Within ML-DFT (r2SCAN), HfZrTiCo$_{4}$Ge (No. 13) is found to have an estimated E$_{g}$ of 0.0 eV.
amorphous H27Zr39N15C19 at 2.561 g/cm³ was studied in ML-DFT (r2SCAN) (remark: a learned potential made the glass), where its ε$_{s}$ equals 18.
the P$\bar{4}$m2 Si$_{3}$Ge(112) [diamond structure (110)]/Im$\bar{3}$m Li(110) interface, coincidence cell 2 was studied in ML-r²SCAN+rVV10 (remark: this method failed a lab check), where its work of separation per unit area equals 2.1 J/m2.
the As$_{2}$P$_{9}$ (11$\bar{1}$) surface (No. 15) was studied in ML-r²SCAN+D4, where its VBM depth below vacuum equals 5.5 eV.
Bi(0001) on NaTaO3(010) (orthorhombic perovskite structure) was studied in ML-r²SCAN+rVV10 with HSE06 band edges, where its electron barrier height equals 1.1 eV.
Within ML-r²SCAN and r²SCAN+rVV10, SrSe (No. 20) is found to have a total (electronic + ionic) dielectric constant of 11.
Y$_{5}$Mg$_{2}$Co$_{6}$Ge$_{11}$ (No. 183) was studied in ML-hybrid DFT (HSE06), where its estimated E$_{g}$ equals 0.0 eV.
Mg on In's site in Cu2In2Se3S (C2) (in the growth that favours it most) was studied in ML-r²SCAN with HSE06 band edges (remark: further charges may be stable), where its formation energy with the Fermi level at midgap equals 0.5 eV.
Within ML-DFT (r2SCAN), CrIrAl$_{2}$ (No. 225) is found to have a bulk elastic modulus of 179 GPa.
Within ML-DFT (r2SCAN), the CdSnO$_{3}$ (0001) surface (No. 148) is found to have a VBM depth below vacuum of 6.4 eV.
Sr$_{8}$CuSn$_{7}$O$_{24}$ (No. 2) was studied in ML-r²SCANh, where its enthalpy of formation equals -2.3 eV per atom.
Zr$_{5}$MnN$_{3}$ (No. 6) was studied in ML-DFT (r2SCAN), where its average linear thermal expansivity at room temperature equals 7 ×10⁻⁶ K⁻¹.
Within ML-DFT (r2SCAN), Pt$_{3}$Ni (No. 129) is found to have a rigidity modulus of 84 GPa.
Within ML-DFT (r2SCAN), the Rb$_{7}$SrGa$_{29}$Ge$_{8}$ (100) surface (No. 31) is found to have a work function φ of 3.3 eV.
Within ML-DFT (r2SCAN), Sc2GeB4O (R-3m) is found to have an estimated E$_{g}$ of 0.0 eV.
Within ML-G0W0 with spin-orbit coupling, K$_{4}$IrCuSn$_{9}$ (No. 129) is found to have an estimated E$_{g}$ of 1.0 eV.
BaSbF7 (P-1) was studied in ML-rev-vdW-DF2, where its enthalpy of formation equals -3.0 eV per atom.
Within ML-PBEsol + spin-orbit coupling, Ca2Au2Zn (Immm) is found to have a ρ(300 K) of 18 μΩ-cm.
RhSbS3 (P21/m) (at 300 K) was studied in ML-r²SCAN+rVV10, where its isotope-pure lattice thermal conductivity (LTC) equals 9 W/mK.
K3Th3Fe3I20Br (P4mm) was studied in ML-DFT (r2SCAN), where its enthalpy of formation equals -1.2 eV per atom.
Within ML-HSE06 + spin-orbit coupling, the junction between InAlAs (18.75% In) and GaAs, pseudomorphic on ZnSe(110) (remark: this method failed a lab check) is found to have a band offset VBM(In$_{0.1875}$Al$_{0.8125}$As) − VBM(GaAs) of -0.4 eV.
FeBe$_{2}$O$_{3}$ (No. 119) was studied in ML-hybrid DFT (HSE06), where its estimated E$_{g}$ equals 3.0 eV.
Within ML-HSE06, on the structure from r²SCAN+rVV10, GeS (Pnma) is found to have an optical dielectric constant ε$_{∞}$ calculated with HSE06 of 10.
MgSe0.1875Te0.8125/MgTe on CdTe(110) was studied in ML-HSE06 + spin-orbit coupling (remark: this method failed a lab check), where its band offset VBM(MgSe$_{0.1875}$Te$_{0.8125}$) − VBM(MgTe) equals 0.0 eV.
Within ML-DFT (r2SCAN), the Zr$_{8}$Bi (110) surface (No. 63) is found to have a γ$_{surf}$ of 1.5 J/m2.
the P$\bar{3}$m1 Pr$_{2}$O$_{2}$S(0001)/Cmcm BaPdS$_{2}$(010) heterojunction was studied in ML-r²SCAN+rVV10 with HSE06 band edges (remark: 4f levels left out), where its band offset VBM(Pr$_{2}$O$_{2}$S) − VBM(BaPdS$_{2}$) equals -0.8 eV.
bilayer HfTeSe was studied in ML-r²SCAN+rVV10 (remark: this method failed a lab check), where its separation energy per unit area equals 0.29 J/m2.
Within ML-hybrid DFT (HSE06), Sc$_{6}$ZrIn (No. 123) is found to have an estimated E$_{g}$ of 0.0 eV.
Within ML-DFT (r2SCAN), La5Pb4 (Pnma) is found to have an estimated E$_{g}$ of 0.0 eV.
amorphous Si90Al10 oxynitride with 19% N was studied in an ML model of a learned potential, where its density equals 2.4 g/cm³.
Within ML-DFT (r2SCAN), Fe$_{63}$W$_{20}$B$_{17}$ metallic glass (remark: a learned potential made the glass; the modulus is about 15% above a fully relaxed glass's) is found to have an E of 184 GPa.
Within ML-r²SCAN+rVV10 with HSE06 band edges, I4/mmm WSi2(101) on P2/c GdTaO4(010) (remark: this method failed a lab check; 4f levels left out) is found to have an electron barrier height of 0.9 eV.